Ti-Mg metallic glass (28 at.% Mg, balance Ti, 2.021 g/cc) was studied in ML-r2SCAN+rVV10 (remark: a learned potential made the glass), where its Young's modulus equals 73 GPa.

The (0001) surface of LaW9O28 (space group P6mm) was studied in ML-r2SCAN+U+rVV10, where its surface energy σ equals 0.75 J m-2.

Within ML-DFT (r2SCAN), CsTaO(OH)₄ (space group P3m1) is found to have an ε(0) of 9.8.

Within ML-DFT (r2SCAN), ThSiSe2S2 (space group P-6) (temperature: 300) is found to have an average lattice thermal conductivity κL at 300 K without isotope scattering (Boltzmann transport equation, r2SCAN) of 2.16 W/(m·K).

Within an ML model of the bands' velocities (r2SCAN, with PBEsol's spin-orbit correction), La₅Si₁₀Ni₃Ag₃Pd₂S₂ (space group P4/mmm) is found to have a r2SCAN plasma frequency of 3.54 eV.

chalcopyrite AgInTe₂(001)/tetragonal SrO₂(001) was studied in ML-r2SCAN+rVV10 with HSE06 band edges, where its ΔEv (AgInTe₂ relative to SrO₂) equals 0.91 eV.

CuGaAlF₇ (space group Cc) was studied in ML-r2SCAN+D4, where its heat of formation equals -2.92 eV per atom.

Within ML-r2SCAN+rVV10, the (120) surface plane of CdO₁₂N₂H₁₀I₂ (space group P1̄) (from the bulk band edges) is found to have an ionization potential of 7.20 eV.

Na3Ca9In4P9O39 (space group P-1) was studied in ML-hybrid DFT (HSE06), where its electronic dielectric constant equals 2.80.

LaCo₂Si₂ (space group P3̄m1) was studied in ML-DFT (r2SCAN), where its orientation-averaged linear expansion coefficient α(300 K) equals 9.3 10⁻⁶/K.

Sb replacing Ge (Sb(Ge)) in AgCuCdGeSe₄ (space group I4̄) was studied in ML-hybrid DFT (HSE06) (remark: further charges may be stable), where its (0/+) donor level above the valence band equals 0.68 eV.

Within ML-DFT (r2SCAN), amorphous Sb57Al25Ta18 oxynitride with 10% N (remark: a learned potential made the glass) is found to have an E_form of -2.15 eV per atom.

Within ML-DFT (r2SCAN), a-TaZrWON (18.8 at.% Ta, 6.2 at.% Zr, 5.9 at.% W, 54 at.% O and 15.2 at.% N) (remark: a learned potential made the glass) is found to have a zero-frequency dielectric constant of 21.3.

orthorhombic BaCl₂(001) with a cubic BAs(110) overlayer was studied in ML-r2SCAN+rVV10 (remark: this method failed a lab check), where its interface separation energy equals 0.31 J m-2.

the ZnSe₀.₉₃₇₅Te₀.₀₆₂₅–In₀.₈₁₂₅Al₀.₀₆₂₅Ga₀.₁₂₅As heterointerface on a (110) GaAs substrate was studied in ML-HSE06+SOC (remark: this method failed a lab check), where its ΔEc (In₀.₈₁₂₅Al₀.₀₆₂₅Ga₀.₁₂₅As relative to ZnSe₀.₉₃₇₅Te₀.₀₆₂₅) equals -0.53 eV.

Within ML-DFT (r2SCAN), amorphous SiO2/HfO2 with an oxide layer of 50% In and 50% Mg, at 10.9×10¹⁴ cations/cm² (remark: a learned potential made the glass; this method failed a lab check; the HfO2 is largely crystalline) is found to have a shift in threshold voltage of -0.270 V.

The (0001) surface of Sb2Te2O (space group R-3m) (from the bulk band edges) was studied in ML-r2SCAN+rVV10, where its ionization potential equals 4.64 eV.

KWO2F3 (space group Imma) was studied in ML-hybrid DFT (HSE06), where its estimated energy band gap equals 5.63 eV.

Within an ML model of a dielectric-dependent hybrid+SOC, the YScO₃–Ba₀.₅Sr₀.₅TiO₃ heterointerface on a (001) La₀.₅Bi₀.₅In₀.₅Lu₀.₅O₃ substrate (remark: this method failed a lab check) is found to have a ΔEc (Ba₀.₅Sr₀.₅TiO₃ relative to YScO₃) of -2.87 eV.

Within ML-r2SCAN+rVV10, K₃Ce₂AcSe₆ (space group C2/m) is found to have an electron effective mass of 28 m0.

Ti₄TaN₅ (space group I4/m) was studied in ML-DFT (r2SCAN), where its estimated energy band gap equals 0.00 eV.

Cu2NiGe (space group P21/m) was studied in ML-DFT (r2SCAN), where its bulk elastic modulus equals 157 GPa.

Within ML-r2SCAN on a learned potential's paths, La migration by the vacancy mechanism in La3AgIn2Se8 (space group Cmc21) (charge: 1, path: the easiest) is found to have an Em of 1.40 eV.

Within ML-DFT (r2SCAN), amorphous tellurium aluminum germanium oxide (Te₀.₅Al₀.₂₅Ge₀.₂₅O₁.₈₇₅) (remark: a learned potential made the glass) is found to have a zero-frequency dielectric constant of 12.1.

Within ML-DFT (r2SCAN), Nd₂Pd₃Ge₅ (space group Ibam) is found to have a shear modulus G of 43.5 GPa.

Within ML-HSE06+SOC, the CdTe–Hg₀.₄₃₇₅Mg₀.₅₆₂₅Te heterointerface on a (001) CdTe substrate (remark: this method failed a lab check) is found to have a ΔEv (CdTe relative to Hg₀.₄₃₇₅Mg₀.₅₆₂₅Te) of 0.11 eV.

ScVGeC (space group P6/m) was studied in ML-DFT (r2SCAN), where its bulk resistivity at room temperature equals 49 μΩ cm.

Within ML-DFT (r2SCAN), the (011̄5) surface plane of K₃Pt₂O₆ (space group R3̄) is found to have a work function Φ of 4.13 eV.

O diffusion via vacancies in lead metagermanate (space group Amm2) (ion charge: -2, path: the easiest) was studied in ML-r2SCAN on a learned potential's paths, where its Em equals 0.50 eV.

CsY₃Co₃Si₈Pd₅ (space group P3̄m1) was studied in ML-DFT (r2SCAN), where its estimated energy band gap equals 0.00 eV.

Within ML-DFT (r2SCAN), the (041) surface plane of MoAl (space group Cmcm) is found to have a surface energy σ of 2.15 J m-2.

Within ML-hybrid DFT (HSE06), the (010) surface plane of Na₄FeCo₃O₈ (space group C2/c) (from the bulk band edges) is found to have an ionization potential of 5.16 eV.